- CeO(IO$_3$) (No. 29), O self-interstitial (O$_{i}$): ML-DD-RSH-CAM (remark: further charges may be stable) E(+/0) - E$_{VBM}$ 1.7 eV
- Cu11Al9 (P2/m): ML-PBEsol+SOC intrinsic resistivity at 300 K 9 uOhm cm
- Lu$_5$Si$_3$/Si (001) Schottky contact, with F segregation: ML-r2SCAN with HSE06 band edges (remark: this method failed a lab check) φ$_{Bn}$ 0.1 eV
- Ca$_2$ZnBi$_8$As$_6$O$_{30}$ (No. 2): ML-DFT-HSE06 high-frequency dielectric constant 4.3
- Ta2VO6 (C2/m): ML-r2SCAN and PBEsol+U high-frequency dielectric constant 4.9
- AgNbO3/K0.5Na0.5TaO3 on PbHf0.25Sn0.75O3(001): an ML model of a dielectric-dependent hybrid+SOC (remark: this method failed a lab check) valence-band edge of AgNbO$_3$ above that of K$_{0.5}$Na$_{0.5}$TaO$_3$ 0.7 eV
- Lu$_2$MgCdSe$_2$S$_4$ (No. 14): ML-r2SCAN+rVV10 hole effective mass 0.8 mₑ
- Er$_3$Rb$_3$Sb$_4$ (No. 220): ML-DFT-r2SCAN average electron effective mass 0.8 mₑ